Within ML-DFT-HSE06, cubic dimagnesium germanide [Fm3̄m] is found to have a high-frequency polarizability α∞ of 13 Å³ per formula unit.
rhombohedral CaZnSbCl [R3̄m] was studied in ML-r2SCAN+rVV10, where its me* in the ab plane equals 0.18 mₑ.
SrSbTe2F [P4/nmm] was studied in ML-r2SCAN+rVV10, where its R at λ = 450 nm equals 48 %.
Ba5AcN4F2 [Amm2] was studied in ML-DFT-r2SCAN, where its SOC-corrected cohesive energy equals 4.4 eV/atom.
triclinic molybdenum iridium oxide Mo₄Ir₄O₅ [P1̄] was studied in ML-DFT-r2SCAN, where its mean atomic volume equals 12 Å3/atom.
A Zr_Ti center in tetragonal PZT 25/75 [I4mm] (Δμ at the growth limit of lowest defect ΔHf) was studied in ML-r2SCAN with HSE06 band edges (remark: further charges may be stable), where its defect formation energy ΔHD,q (q = +2, EF = EV) equals 0.9 eV.
Within ML-r2SCAN+rVV10, orthorhombic C₁₈H₁₂N₆O₄Ag [C222₁] is found to have a bulk modulus B of 15 GPa.
monoclinic Na₅BeSi₅B₃O₁₈ [C2/c] was studied in ML-DFT-r2SCAN, where its vm equals 4.9 km s⁻¹.
tetragonal intermetallic Cu₅Os₄ [I4/mmm] was studied in ML-DFT-r2SCAN, where its Debye temperature (ΘD) equals 359 K.
tetragonal TiBe₁₅Al₉Co₃Ru [P4/mmm] was studied in ML-DFT-r2SCAN, where its abs((N_↑ − N_↓)/(N_↑ + N_↓)) at EF equals 1 %.
Within ML-r2SCANh, of the electrons alone, at long wavelengths, rhombohedral lutetium rhodium oxide LuRhO₃ [R3̄] is found to have an optical index n of 2.3.
GdLuScH3O3 [Imm2] was studied in ML-DFT-r2SCAN, where its energy difference from the first conduction band to the next with the same spin equals 0.2 eV.
monoclinic YScSiO₅ [C2/c] was studied in ML-r2SCAN shifted to the HSE06 gap, where its Abbe number (νd) equals 51.
orthorhombic KSbF₄ [Pmmn] was studied in ML-DFT-r2SCAN, where its m*_DOS,h equals 6 mₑ.
Within ML-r2SCAN+rVV10, La₄Ti₃O₁₂(101̄4) (R3̄) deposited on SrZnF₄(001) (I4₁/a) is found to have a minimum atom–atom distance between film and substrate of 2.1 Å.
tetragonal Ag₂BeGeTe₄ [I4̄] (absolute temperature 300 K) was studied in ML-r2SCAN+rVV10, where its median free path of the heat carriers equals 51 nm.
Within ML-r2SCAN shifted to the HSE06 gap, orthorhombic Sr₃MgGeN₄ [Pnna] is found to have a photon energy at which the direct absorption coefficient reaches 10 μm⁻¹ of 3.7 eV.
Within ML-r2SCAN+rVV10 shifted to the HSE06 gap, triclinic Ba₈In₂TeAs₆S [P1̄] is found to have a predicted offset of the absorption onset above the band gap of 0.12 eV.
Ba4Ti2Si4Au5 [C2/m] was studied in ML-DFT-r2SCAN, where its C33 equals 88 GPa.
orthorhombic La₂GeSe [Pmmn] was studied in ML-DFT-r2SCAN, where its σ_abs/V for a small spherical nanoparticle in water at λ = 400–700 nm equals 14 μm²/μm³.
Within ML-DFT-r2SCAN, CrPtRhIr [Pmm2] is found to have an imaginary part of the dielectric function at 633 nm of 35.
hexagonal rubidium auride [P6₃/mmc] was studied in ML-DFT-r2SCAN, where its atomisation energy per atom equals 2.3 eV/atom.
Within ML-DFT-r2SCAN, orthorhombic cesium copper selenide Cs₂Cu₃Se₄ [Ibam] is found to have an imaginary part of the interband dielectric function at 3 eV of 1.8.
orthorhombic In₃AsS₃ [Pmn2₁] was studied in ML-r2SCAN+rVV10 and r2SCAN, where its highest longitudinal piezoelectric coefficient g equals 104 mV m/N.